baddeleyite-structured ZrO2 (−111)/CuAu (101) interface by ML-r²SCAN+rVV10 with HSE06 band edges -> n-SBH 1.7 eV
KCl (110)/Zr (0001) interface by ML-r²SCAN+rVV10 with HSE06 band edges -> n-SBH 1.4 eV
SrHfO3 (001)/CuPd (110) interface by ML-r²SCAN+rVV10 with HSE06 band edges -> n-SBH 2.6 eV
MgCO3 (10−14)/Sn (100) interface by ML-r²SCAN+rVV10 with HSE06 band edges -> n-SBH 2.7 eV
AlF3 (10−10)/Au (111) interface by ML-r²SCAN+rVV10 with HSE06 band edges -> n-SBH 2.9 eV
LaOBr (001)/Cr (110) interface by ML-r²SCAN+rVV10 with HSE06 band edges -> n-SBH 1.2 eV
LiF (110)/Zr (0001) interface by ML-r²SCAN+rVV10 with HSE06 band edges -> n-SBH 4.6 eV
CaSnO3 (001)/Ir (111) interface by ML-r²SCAN+rVV10 with HSE06 band edges -> n-SBH 1.2 eV
PbF2 (111)/Ag (001) interface by ML-r²SCAN+rVV10 with HSE06 band edges -> n-SBH 2.1 eV
KBr (001)/Hf (0001) interface by ML-r²SCAN+rVV10 with HSE06 band edges -> n-SBH 1.4 eV
BaO-terminated BaTiO3 (001)/La (001) interface by ML-r²SCAN+rVV10 with HSE06 band edges -> n-SBH 0.0 eV
Si2N2O (010)/Cu (111) interface by ML-r²SCAN+rVV10 with HSE06 band edges -> n-SBH 4.2 eV
Ir(111) on MgWO4(−111) (wolframite structure) by ML-r²SCAN+rVV10 with HSE06 band edges -> n-SBH 1.3 eV
MgTiO3 (0001)/Sb (0001) interface by ML-r²SCAN+rVV10 with HSE06 band edges -> n-SBH 3.0 eV
V(110) on SiO2(001) (α-cristobalite structure) by ML-r²SCAN+rVV10 with HSE06 band edges -> n-SBH 2.9 eV
ThO2 (110)/Pd (001) interface by ML-r²SCAN+rVV10 with HSE06 band edges -> n-SBH 3.7 eV
In(101) on Ca-ended CaTiO3(010) (orthorhombic perovskite structure) by ML-r²SCAN+rVV10 with HSE06 band edges -> n-SBH 0.7 eV
Sc2Si2O7 (111)/In (101) interface by ML-r²SCAN+rVV10 with HSE06 band edges -> n-SBH 1.9 eV
β-silicon nitride-structured Si3N4 (10−10)/CuPd (110) interface by ML-r²SCAN+rVV10 with HSE06 band edges -> n-SBH 3.9 eV
Li3PO4 (010)/Ni (001) interface by ML-r²SCAN+rVV10 with HSE06 band edges -> n-SBH 4.1 eV
ZnAl2O4 (001)/CuPd (110) interface by ML-r²SCAN+rVV10 with HSE06 band edges -> n-SBH 2.9 eV
Si-terminated La2SiO5 (010)/Ag (001) interface by ML-r²SCAN+rVV10 with HSE06 band edges -> n-SBH 2.3 eV
Zn(0001) on LiF(110) (rock salt structure) by ML-r²SCAN+rVV10 with HSE06 band edges -> n-SBH 5.7 eV
MgTiO3 (10−14)/Pt (111) interface by ML-r²SCAN+rVV10 with HSE06 band edges -> n-SBH 1.9 eV
AlF3 (01−12)/Ni (111) interface by ML-r²SCAN+rVV10 with HSE06 band edges -> n-SBH 2.2 eV
MgSiN2 (010)/Sb (0001) interface by ML-r²SCAN+rVV10 with HSE06 band edges -> n-SBH 3.2 eV
NaF (001)/NiAl (110) interface by ML-r²SCAN+rVV10 with HSE06 band edges -> n-SBH 3.3 eV
Ti(0001) on Y2Si2O7(110) (thortveitite structure) by ML-r²SCAN+rVV10 with HSE06 band edges -> n-SBH 1.6 eV
Co(0001) on YOF(0001) (rhombohedral oxyfluoride structure) by ML-r²SCAN+rVV10 with HSE06 band edges -> n-SBH 3.1 eV
Li2SiO3 (100)/V (110) interface by ML-r²SCAN+rVV10 with HSE06 band edges -> n-SBH 2.0 eV
Li3PO4 (010)/Zn (0001) interface by ML-r²SCAN+rVV10 with HSE06 band edges -> n-SBH 4.3 eV
PbWO4 (101)/K (110) interface by ML-r²SCAN+rVV10 with HSE06 band edges -> n-SBH 0.6 eV